Task: estimate the ML-r²SCAN+rVV10 result for a-Nb<sub>26</sub>In<sub>27</sub>Se<sub>35</sub>Te<sub>12</sub> (remark: a learned potential made the glass).
Answer: Young's modulus 40.6 GPa

Task: estimate the ML-r2SCAN meta-GGA result for a neutral Sr vacancy in Sr2Cu9Zn3 in C222 (Sr-rich).
Answer: defect formation enthalpy ΔH<sub>f</sub> 2.18 eV

Task: estimate the ML-r2SCAN meta-GGA result for triclinic Hg<sub>4</sub>PdIr<sub>2</sub>O<sub>9</sub> in P1, triclinic.
Answer: hole effective mass m<sub>p</sub>* 2.25 m0

Task: estimate the ML-r2SCAN meta-GGA result for hexagonal TaMn<sub>3</sub>B<sub>2</sub> in P6/mmm, hexagonal.
Answer: plasma energy ħω_p 4.06 eV